Surrogate-model predictions.

Q: What does ML-r2SCAN with HSE06 band edges give for LaPd5 on Si(110), with segregated Cl (remark: this method failed a lab check)?
A: The electron barrier is 0.58 eV.

Task: estimate the ML-r2SCAN with HSE06 band edges result for a HfW2/Ge(110) Schottky junction (remark: this method failed a lab check).
Answer: electron barrier 0.47 eV

Q: What does ML-r2SCAN with HSE06 band edges give for a WIr/AlP(001) Schottky junction (remark: this method failed a lab check)?
A: The electron barrier is 0.73 eV.

Task: estimate the ML-r2SCAN with HSE06 band edges result for a HfGe/β-Ga2O3(010) Schottky junction (remark: this method failed a lab check).
Answer: electron barrier 0.10 eV

Q: What does ML-r2SCAN with HSE06 band edges give for a ReO3/diamond(111) Schottky junction (remark: this method failed a lab check)?
A: The electron barrier is 4.01 eV.

Q: What does ML-r2SCAN with HSE06 band edges give for a V2B3/Si(110) Schottky junction, with segregated Ba (remark: this method failed a lab check)?
A: The electron barrier is 0.34 eV.

Task: estimate the ML-r2SCAN with HSE06 band edges result for a HfSn/GaN(0001) Schottky junction (remark: this method failed a lab check).
Answer: electron barrier 0.43 eV

Q: What does ML-r2SCAN with HSE06 band edges give for HfNi2Ga on Si(111), with segregated Ca (remark: this method failed a lab check)?
A: The electron barrier is 0.39 eV.

Q: What does ML-r2SCAN with HSE06 band edges give for PdGe on In2AsP(001) (remark: this method failed a lab check)?
A: The electron barrier is 0.04 eV.

Q: What does ML-r2SCAN with HSE06 band edges give for a WNi4/Si(111) Schottky junction, with segregated O (remark: this method failed a lab check)?
A: The electron barrier is 0.60 eV.

Task: estimate the ML-r2SCAN with HSE06 band edges result for a PdGe/CdSe(000-1) Schottky junction (remark: this method failed a lab check).
Answer: electron barrier 0.12 eV

Q: What does ML-r2SCAN with HSE06 band edges give for CoSn2 on InP(001) (remark: this method failed a lab check)?
A: The electron barrier is 0.38 eV.

Q: What does ML-r2SCAN with HSE06 band edges give for TaIr on Ge(111) (remark: this method failed a lab check)?
A: The electron barrier is 0.58 eV.

Task: estimate the ML-r2SCAN with HSE06 band edges result for a Cr/β-Ga2O3(100) Schottky junction (remark: this method failed a lab check).
Answer: electron barrier 0.26 eV

Q: What does ML-r2SCAN with HSE06 band edges give for an Os/α-Ga2O3(0001) Schottky junction (remark: this method failed a lab check)?
A: The electron barrier is 1.31 eV.

Task: estimate the ML-r2SCAN with HSE06 band edges result for a TiN/Si(110) Schottky junction, with segregated Al (remark: this method failed a lab check).
Answer: electron barrier 0.52 eV

Q: What does ML-r2SCAN with HSE06 band edges give for a NbPd3/H-terminated diamond(110) Schottky junction (remark: this method failed a lab check)?
A: The electron barrier is 4.87 eV.

Q: What does ML-r2SCAN with HSE06 band edges give for a La3Sn7/4H-SiC(000-1) Schottky junction (remark: this method failed a lab check)?
A: The electron barrier is 2.44 eV.

Q: What does ML-r2SCAN with HSE06 band edges give for ZrRuSi on Si(001), with segregated Ag (remark: this method failed a lab check)?
A: The electron barrier is 0.33 eV.

Task: estimate the ML-r2SCAN with HSE06 band edges result for a NbPt2/Si(110) Schottky junction, with segregated Se (remark: this method failed a lab check).
Answer: electron barrier 0.47 eV

Task: estimate the ML-r2SCAN with HSE06 band edges result for an Y2In/AlGaAs2(001) Schottky junction (remark: this method failed a lab check).
Answer: electron barrier 0.47 eV

Task: estimate the ML-r2SCAN with HSE06 band edges result for a Zr5Si3/6H-SiC(000-1) Schottky junction (remark: this method failed a lab check).
Answer: electron barrier 0.92 eV

Task: estimate the ML-r2SCAN with HSE06 band edges result for a LaCu2/CdZnTe2(001) Schottky junction (remark: this method failed a lab check).
Answer: electron barrier 0.16 eV

Q: What does ML-r2SCAN with HSE06 band edges give for a W2B/N-terminated diamond(111) Schottky junction (remark: this method failed a lab check)?
A: The electron barrier is 1.52 eV.

Task: estimate the ML-r2SCAN with HSE06 band edges result for a Sc5Si3/Si(100) Schottky junction, with segregated N (remark: this method failed a lab check).
Answer: electron barrier 0.19 eV

Task: estimate the ML-r2SCAN with HSE06 band edges result for a ScB12/CdSe(000-1) Schottky junction (remark: this method failed a lab check).
Answer: electron barrier -0.13 eV

Task: estimate the ML-r2SCAN with HSE06 band edges result for a Mo/AlGaN2(10-10) Schottky junction (remark: this method failed a lab check).
Answer: electron barrier 1.79 eV

Task: estimate the ML-r2SCAN with HSE06 band edges result for a NiGe/6H-SiC(000-1) Schottky junction (remark: this method failed a lab check).
Answer: electron barrier 1.21 eV

Q: What does ML-r2SCAN with HSE06 band edges give for Pd2B on ZnTe(110) (remark: this method failed a lab check)?
A: The electron barrier is 1.13 eV.

Q: What does ML-r2SCAN with HSE06 band edges give for a Hf5Si3/H-terminated diamond(110) Schottky junction (remark: this method failed a lab check)?
A: The electron barrier is 4.89 eV.

Task: estimate the ML-r2SCAN with HSE06 band edges result for a ScIr/diamond(100) Schottky junction (remark: this method failed a lab check).
Answer: electron barrier 4.32 eV

Task: estimate the ML-r2SCAN with HSE06 band edges result for a LaRh2/SiGe(110) Schottky junction (remark: this method failed a lab check).
Answer: electron barrier 0.71 eV